Surrogate-model predictions

Within estimated r2SCAN+rVV10, P6/mmm AlB2(0001) on Fm-3m HfO2(111) (remark: this method failed a lab check: work of separation) is found to have a work of interfacial separation of 1 J m⁻². cubic TaN(100) on a BaAg2(112) substrate was studied in estimated r2SCAN+rVV10, where its work of interfacial separation equals 1.1 J m⁻². Ir3Ge7(110) on a hexagonal Co(0001) substrate was studied in estimated r2SCAN+rVV10, where its work of interfacial separation equals 3.3 J m⁻². Within estimated r2SCAN+rVV10, C-ended antiperovskite-structured Ti3AlC(111) covered by In(101) (remark: this method has passed no lab check, and failed one on pairs that react) is found to have a work of separation (WoS) of 2.1 J m⁻². Ni(001) on Ta2C(01−12) (anti-CdI2 structure) was studied in estimated r2SCAN+rVV10 (remark: this method has passed no lab check, and failed one on pairs that react), where its work of separation (WoS) equals 4.4 J m⁻². Ti3O(10-11) on an YNi2(100) substrate was studied in estimated r2SCAN+rVV10, where its work of interfacial separation equals 3.7 J m⁻². SrAg5(0001) on a Ni3S2(10-11) substrate was studied in estimated r2SCAN+rVV10, where its work of interfacial separation equals 1.6 J m⁻². Fm-3m Rb2O(111) on P21/c As2Se3(010) was studied in estimated r2SCAN+rVV10, where its work of interfacial separation equals 0.4 J m⁻². Within estimated r2SCAN+rVV10, LiI(111) on a KSmS2(0001) substrate is found to have a work of interfacial separation of 0.7 J m⁻². Al-ended 312 MAX-structured Ti3AlC2(0001) covered by Os(0001) was studied in estimated r2SCAN+rVV10 (remark: this method has passed no lab check, and failed one on pairs that react), where its work of separation (WoS) equals 4.4 J m⁻². Within estimated r2SCAN+rVV10, FeAl3Si2(001) on a cubic CdSe(110) substrate (remark: this method failed a lab check: work of separation) is found to have a work of interfacial separation of 1.3 J m⁻². Within estimated r2SCAN+rVV10, NaInSe2(01-12) on a BaWO4(112) substrate is found to have a work of interfacial separation of 0.4 J m⁻².